Surrogate-model predictions

[surrogate r2SCAN+rVV10] tetragonal ZrS(001) on top of orthorhombic Na2PtO2(001) (remark: this method failed a lab check: work of separation): work of separation = 0.55 J/m2
[surrogate r2SCAN+rVV10] Fm-3m ThP(100) on P4mm BaTiO3(110) (remark: this method failed a lab check: work of separation): work of separation = 1.78 J/m2
[surrogate r2SCAN+rVV10] bcc Cs(111) on top of hexagonal WC(10-11): work of separation = 0.76 J/m2
[surrogate r2SCAN+rVV10] trigonal ZrTe2(0001) on top of cubic Laves phase YRh2(111): work of separation = 1.73 J/m2
[surrogate r2SCAN+rVV10] NaCl-type KI(110) on top of orthorhombic perovskite BaPbO3(121): work of separation = 0.43 J/m2
[surrogate r2SCAN+rVV10] orthorhombic BaPd(010) on top of tetragonal ZrAl3(001): work of separation = 1.26 J/m2
[surrogate r2SCAN+rVV10] hexagonal CuS(0001) on top of tetragonal CuAl2(110): work of separation = 1.73 J/m2
[surrogate r2SCAN+rVV10] cubic ZrC(100) on top of hexagonal Re(0001): work of separation = 3.56 J/m2
[surrogate r2SCAN+rVV10] R-3m CdCl2(0001) on Pc Ag2ZnSiS4(010): work of separation = 0.25 J/m2
[surrogate r2SCAN+rVV10] Pt(111) on SiC(110) (zinc blende structure) (remark: this method failed its lab check): work of separation = 4.16 J/m2
[surrogate r2SCAN+rVV10] P-Ti3AlC(111) on top of trigonal HfTe2(0001): work of separation = 1.4 J/m2
[surrogate r2SCAN+rVV10] face-centered cubic Pd(110) on top of cubic V3Sn(110): work of separation = 5.88 J/m2
[surrogate r2SCAN+rVV10] Pm-3m LaMg(100) on P-3m1 MgI2(01-11) (remark: this method failed a lab check: work of separation): work of separation = 0.81 J/m2
[surrogate r2SCAN+rVV10] I4/mcm Co2B(110) on Im-3m Mo(110): work of separation = 5.35 J/m2
[surrogate r2SCAN+rVV10] tetragonal Ni3P(110) on top of MAX-phase Ti2GaN(0001): work of separation = 4.65 J/m2
[surrogate r2SCAN+rVV10] I4/mmm Pt2Si(100) on Cmce Ba2PdF6(100) (remark: this method failed a lab check: work of separation): work of separation = 0.74 J/m2
[surrogate r2SCAN+rVV10] hexagonal AuSn(0001) on top of cubic TiRu(111): work of separation = 3.95 J/m2
[surrogate r2SCAN+rVV10] D03-ordered Fe3Al(110) on top of cubic Mg2Si(111) (remark: this method failed a lab check: work of separation): work of separation = 1.71 J/m2
[surrogate r2SCAN+rVV10] hexagonal WN(0001) on top of oP10-CrB4(001): work of separation = 6.68 J/m2
[surrogate r2SCAN+rVV10] hexagonal Ta5N6(10-10) on top of hexagonal AlN(11-20) (remark: this method failed a lab check: work of separation): work of separation = 3.17 J/m2
[surrogate r2SCAN+rVV10] face-centered cubic Au(110) on top of cubic antiperovskite Sr3BiN(110) (remark: this method failed a lab check: work of separation): work of separation = 1.82 J/m2
[surrogate r2SCAN+rVV10] I-4 Zr3Te(110) on Pm-3m KMgF3(100) (remark: this method failed a lab check: work of separation): work of separation = 0.94 J/m2
[surrogate r2SCAN+rVV10] B1 HoS(100) on top of trigonal Ti3O(10-10): work of separation = 2.12 J/m2
[surrogate r2SCAN+rVV10] Pmmn Ag3Sn(001) on Im-3m V(110): work of separation = 3.15 J/m2
[surrogate r2SCAN+rVV10] Fm-3m HoS(100) on Pnma NdScO3(100) (remark: this method failed a lab check: work of separation): work of separation = 1.31 J/m2
[surrogate r2SCAN+rVV10] tetragonal ZrSiS(001) on top of orthorhombic HfSi2(001): work of separation = 1.19 J/m2
[surrogate r2SCAN+rVV10] CuAu-type NbIr(110) on top of monoclinic Ga4GeO8(20-1) (remark: this method failed a lab check: work of separation): work of separation = 1.38 J/m2
[surrogate r2SCAN+rVV10] CuAu-I-type MnPt(101) on top of face-centered cubic Pd(111): work of separation = 4.19 J/m2
[surrogate r2SCAN+rVV10] cubic RbI(100) on top of rhombohedral LaAlO3(01-12): work of separation = 0.75 J/m2
[surrogate r2SCAN+rVV10] cubic ZrRh3(110) on top of cubic ZnAl2O4(100) (remark: this method failed a lab check: work of separation): work of separation = 3.31 J/m2
[surrogate r2SCAN+rVV10] cubic LuRh2(110) on top of β-TeO3(01-12) (remark: this method failed a lab check: work of separation): work of separation = 4.93 J/m2
[surrogate r2SCAN+rVV10] cubic RhSi(100) on top of cubic ScPdSb(110) (remark: this method failed a lab check: work of separation): work of separation = 2.23 J/m2